Estimates, from a fitted model

Each compound, then its ML-estimated Vickers hardness [HV]
Si<sub>0.32</sub>Ge<sub>0.7</sub>S<sub>2</sub> (P-3m1) 290
NiNbTa 976
Ga<sub>4</sub>Fe 498
Al<sub>4</sub>Ge<sub>4</sub>Si 466
Hf<sub>6</sub>Y<sub>6</sub>Gd<sub>4</sub>O<sub>27</sub> 1008
Rh<sub>0.978</sub>Ru<sub>0.026</sub>Pt<sub>0.0059</sub>Pd<sub>0.0001</sub>Ir<sub>0.006</sub>As 732
NbMoTiZrHfC<sub>5</sub> 2475
Nb<sub>2</sub>ZrS<sub>7</sub> 263
HgTlRbSiTe<sub>4</sub> 105
Zr<sub>2</sub>BIr<sub>4</sub>Au<sub>2</sub> 784
Cr2I 226
Zr<sub>3</sub>Si<sub>2</sub>Ge 1141
ZrNiWC3 1733
Lu<sub>2</sub>C 432
Ni<sub>10</sub>AgAl<sub>9</sub> (Pm-3m) 320
Mn<sub>2.66</sub>Pt<sub>4.97</sub>Ge<sub>0.03</sub>B<sub>2</sub> 559
Fe<sub>2</sub>CSe<sub>3</sub> 327
GeCu<sub>2</sub>As<sub>2</sub> 420
Ag<sub>1.99</sub>Cu<sub>0.01</sub>Zn<sub>0.95</sub>Fe<sub>0.05</sub>SnS<sub>4</sub> 215
Sc<sub>6</sub>P 268
Fe<sub>2.01</sub>Mn<sub>0.027</sub>Zn<sub>0.003</sub>Mo<sub>2.98</sub>O<sub>8</sub> 629
Yb2Pd3Pt2O10 805
Li<sub>2</sub>SiAs<sub>2</sub>Se<sub>6</sub> 134
LiGaH12C4 148
Yb<sub>1.8</sub>In<sub>0.2</sub>Sn<sub>2</sub>O<sub>7</sub> 1423
Gd2SrS (P63/mmc) 173
Hf<sub>6</sub>N<sub>5</sub> 1728
YCo<sub>3.3</sub>Cu<sub>0.7</sub>B 930
Ti<sub>2</sub>Al<sub>0.9</sub>Sn<sub>0.1</sub>C 526
TeSO<sub>4</sub> 357
Mn<sub>3</sub>Ge<sub>2</sub>S<sub>2</sub>I<sub>4</sub>Cl<sub>2</sub> 114
NiTl<sub>3</sub>Hf<sub>5</sub> 435